Output of a DFT surrogate for possibly hypothetical materials (not simulated directly):

## GeO2 in No. 20, Ir_{O} defect
ML-r2SCAN with HSE06 band edges results
remark: further charges may be stable
transition level above valence band (0/-1): 4.41 eV

## Cd2OS in I-42d, Li on Cd's site
ML-HSE06 results
remark: further charges may be stable
transition level above valence band (0/-1): 0.48 eV

## Bi2ZnPtO6 in P21/c, N on O's site
ML-r2SCAN with HSE06 band edges results
remark: further charges may be stable
transition level above valence band (0/-1): 1.02 eV

## NbLiO2 in No. 160, F_{O} defect
ML-r2SCAN with HSE06 band edges results
remark: further charges may be stable
transition level above valence band (0/-1): 1.54 eV

## As2Se3 in No. 12, Ge_{As} defect
ML-r2SCAN+rVV10 with HSE06 band edges results
remark: further charges may be stable
transition level above valence band (0/-1): 0.48 eV

## Hf2CN4 in No. 164, Nb_{Hf} defect
ML-HSE06 results
remark: further charges may be stable
transition level above valence band (0/-1): 3.06 eV

## MgCu2SiSe2S2 in No. 5, Vac_{Cu} defect
ML-HSE06 results
remark: further charges may be stable
transition level above valence band (0/-1): 0.13 eV

## Al3ScSi6H3N13 in No. 59, N_{i} defect
ML-r2SCAN with HSE06 band edges results
remark: further charges may be stable
transition level above valence band (0/-1): 2.36 eV

## SnRhS in No. 14, N_{S} defect
ML-HSE06 results
remark: further charges may be stable
transition level above valence band (0/-1): 0.13 eV

## Ca2SrSb2 in No. 164, K_{Sr} defect
ML-r2SCAN+rVV10 with HSE06 band edges results
remark: further charges may be stable
transition level above valence band (0/-1): 0.08 eV

## Hf4Sc2LiNaS12 in No. 10, Vac_{Li} defect
ML-HSE06 results
remark: further charges may be stable
transition level above valence band (0/-1): 0.11 eV

## HgAg2GeTe2S2 in No. 5, Li_{Hg} defect
ML-r2SCAN+rVV10 with HSE06 band edges results
remark: further charges may be stable
transition level above valence band (0/-1): 0.04 eV

## C8H18N2S in No. 2, Li_{H} defect
ML-HSE06 results
remark: further charges may be stable
transition level above valence band (0/-1): 4.24 eV

## Ir2S3 in No. 60, Br_{S} defect
ML-r2SCAN with HSE06 band edges results
remark: further charges may be stable
transition level above valence band (0/-1): 1.73 eV

## AgP10 in No. 2, O_{P} defect
ML-r2SCAN+rVV10 with HSE06 band edges results
remark: further charges may be stable
transition level above valence band (0/-1): 1.04 eV

## NbK3Se4 in No. 62, Cr_{Nb} defect
ML-r2SCAN+rVV10 with HSE06 band edges results
remark: further charges may be stable
transition level above valence band (0/-1): 1.61 eV